At the ML-r2SCAN+rVV10 with HSE06 band edges level, Cu2ZnGeTe4 (001) (I-4) on SrZrO3 (100) (Pm-3m) shows a valence offset (film less substrate) of 2.12 eV.